All results below come from a machine-learned surrogate that estimates what the named method would give; none is a calculation or measurement. Some random noise has been added.

If estimated HSE06 is used for Li(i)–O(P) in ZB InP, the resulting binding energy of the complex (energy released on pairing) for neutral pair from neutral constituents is 0.4 eV.
For a system consisting of a Li$_{\mathrm{Zn}}$-Bi$_{\mathrm{Se}}$ pair in zincblende ZnSe, the estimated HSE06 binding energy of the complex for neutral defects (positive means attraction) is about 0.6 eV.
When Ba on Sn's site next to interstitial F in rutile SnO2 (P42/mnm) is treated with estimated HSE06, the association energy (energy cost of separating the pair) for neutral defects is 1.26 eV.
Estimated complex binding energy (neutral defects, positive means attraction) for the (As_O–Se_O) defect complex in cubic Sc2O3 (Ia-3, no. 206) (estimated HSE06): 1.0 eV.
Based on estimated HSE06, the binding energy (positive if they attract) (between neutral defects) for Cl(O)–Ag(i) in zircon-type ZrSiO4 is estimated at about -0.5 eV.
At the estimated HSE06 level, the pairing energy (energy cost of separating the pair) for neutral defects for the Te-vacancy pair (Te_C–v_Si) in 3C-SiC (F-43m, no. 216) is 7.6 eV.
In this work, the pair binding energy (neutral defects, isolated defects minus complex) for the Cu–Cl complex (Cuᵢ–Clᵢ) in zinc-blende ZnS (F4̄3m) at the estimated HSE06 level is 2.9 eV.
Estimated HSE06 | the chromium-hydrogen pair (Cr(B)–H(N)) in h-boron nitride (P63/mmc) | binding energy (positive if they attract) (between neutral defects) | 3.3 eV
[estimated HSE06] The pairing energy (energy released on pairing) for neutral pair from neutral constituents for interstitial Mn next to interstitial Ni in monoclinic ZrO2 (P21/c) is 0.0 eV.
